Estimates from a network trained on simulations for materials that may not exist (not simulated directly):

triclinic Ge14BH6RhNO6 (P-1) | ML-r²SCAN+D4 | E_form -0.62 eV/atom